formula, symmetry, case, functional, remark, result
largely disordered NbY on amorphous Al2O3 with 4.5 O/nm² between them, -, -, ML-r2SCAN, a learned potential made the glass; this method failed a lab check, effective work function 3.2 eV
Mg14Zn3Cd2Se2S17, No. 166, -, "ML-HSE06 with spin-orbit coupling where it matters, averaged at 300 K, over all directions", -, mean hole mass in HSE06 1.0 mₑ
Pt3Sn(111)/Li2O(110) interface, -, -, ML-r2SCAN+rVV10 with HSE06 band edges, -, electron barrier 4.0 eV
NaCuC2, No. 131, -, ML-r2SCAN, -, formation energy 0.3 eV/atom
(011)-oriented SrCuMn2O5 surface, No. 19, -, ML-r2SCAN+U, -, ionization energy 4.2 eV
HgSr2MgO4, No. 7, "point defect V_Sr[0], Sr-rich chemical potentials", ML-r2SCAN, -, formation energy 8.2 eV
InHf2O4N, No. 63, -, ML-HSE06, -, electronic permittivity 4.2
CaTiCuAl, No. 160, -, ML-r2SCAN, -, plasma frequency 2.6 eV